# Machine-learning estimates for known or invented materials

Cr₃S₅Tl (C2/m), for T = 300 K; ML-r2SCAN meta-GGA; 90% quantile of the κL-weighted phonon frequency distribution 212 cm-1
GaHf₂Ir₂Mn₂Ru (I4/mmm); ML-r2SCAN meta-GGA; net spin moment 0.001 Bohr magnetons per atom
amorphous 68.4SiO₂–16.4La₂O₃–15.1Nb₂O₅ (mol%); ML-r2SCAN with HSE06's shift (remark: a learned potential made the glass; this method failed a lab check); refractive index n at λ = 633 nm 1.802
C₁₀H₁₀Mg₂CaN₂ (Pnnm); ML-r2SCAN+rVV10; hole effective mass along c 2.07 mₑ
Gd₄NbRh₅Si (Pm); ML-r2SCAN meta-GGA; reflectance dip wavelength 512 nm
AuHfO₆Pt (C2/c); ML-r2SCAN meta-GGA; hole density-of-states effective mass 4.7 mₑ
F₄Pb (P4₂/mnm); ML-r2SCAN+U+rVV10 shifted to the HSE06 gap; optical birefringence at 589 nm 0.051
Na2AlSn(PO4)3 (Cc); ML-PBE0; atomic volume 11.9 Å³/atom
amorphous 44.9Y₂O₃–55.1ZrO₂ (mol%); ML-r2SCAN with HSE06's shift (remark: a learned potential made the glass; this method failed a lab check); refractive index n at λ = 633 nm 2.057
body-centered cubic V (100) covered by tetragonal TiAl₃ (101); ML-r2SCAN+rVV10; ΔΦ (film relative to the substrate) 0.57 eV
Ge₂IrLaY (Pmmn); ML-r2SCAN meta-GGA; ρλ 23.5 ×10⁻¹⁶ Ω m²
Ca₂Pd₂Sr (C2/c); ML-r2SCAN meta-GGA; plasmonic quality factor −ε1/ε2 at 633 nm 0.65